1. ScRu2RhC (110) (P4/mmm): ML-r2SCAN meta-GGA WF 4.13 eV
2. ordered FeTe1.5S0.5 (0001) (P63/mmc): ML-r2SCAN+rVV10 WF 4.81 eV
3. La3Ga4Si4 (100) (C2/m): ML-r2SCAN meta-GGA WF 3.78 eV
4. CaAuGa6 (P4/mmm), (110) surface: ML-r2SCAN meta-GGA WF 4.11 eV
5. BiInO (0001) (R-3m): ML-r2SCAN meta-GGA WF 4.33 eV
6. MnCu5In2 (104) (P4/mmm): ML-DFT (PBEsol) WF 4.61 eV
7. ZrPdIn2 (102) (P4/mmm): ML-r2SCAN meta-GGA WF 4.24 eV
8. Ti5CN4 (01-15) (R-3m): ML-r2SCAN meta-GGA WF 3.07 eV
9. Li2BaSi (Pmmn), (100) surface: ML-r2SCAN+rVV10 WF 2.31 eV
10. NaWO3 (Pm-3m), (310) surface: ML-DFT (PBEsol) WF 3.79 eV
11. CdNiSe2 (001) (P-1): ML-r2SCAN meta-GGA WF 5.22 eV
12. Lu3ZrC3 (100) (I4132): ML-r2SCAN meta-GGA WF 3.20 eV